Machine-learning estimates, not calculations

Formula & Method & W_sep [J/m2] \\
\hline
CuBS2(101) [I-42d] on a SrCaSn(100) [Pnma] substrate & ML-predicted r2SCAN+rVV10 & 1.4 \\
potassium(100) [Im-3m] on a Ti3AlC(100) [Pm-3m] substrate & ML-predicted r2SCAN+rVV10 & 0.6 \\